compound & symmetry & case & theory & anharmonic linewidth/frequency (heat-capacity-weighted, %) \\
\hline
SeCuS3 & P2_1 & calculated at 300 K & ML-r2SCAN+rVV10 & 3.28 \\
LuSc3O6 & R3 & calculated at 300 K & ML-r2SCAN+U & 1.71 \\
SrCu2S2 & Pnma & calculated at 300 K & ML-r2SCAN meta-GGA & 5.98 \\
ZnGaAg3Se2S2 & Pm & calculated at 300 K & ML-r2SCAN+rVV10 & 7.09 \\
Mn2AgP2AuCl2F3 & P-1 & calculated at 300 K & ML-r2SCAN meta-GGA & 6.47 \\
Sr2Lu2O5 & Ima2 & calculated at 300 K & ML-r2SCAN meta-GGA & 3.70 \\
MgHgSn2As4 & I-4 & calculated at 300 K & ML-r2SCAN+rVV10 & 2.05 \\
BaMg3O4 & Pmmm & calculated at 300 K & ML-r2SCAN meta-GGA & 4.11 \\
Na10Zn2Cd3Sn5 & P2_13 & calculated at 300 K & ML-r2SCAN meta-GGA & 4.83 \\
Ba4W4O11 & P1 & calculated at 300 K & ML-r2SCAN meta-GGA & 1.87 \\
MgMn(PO4)2 & P-3 & calculated at 300 K & ML-r2SCAN+U & 1.53 \\
KV(SeO4)2 & R-3 & calculated at 300 K & ML-r2SCAN+U & 4.96 \\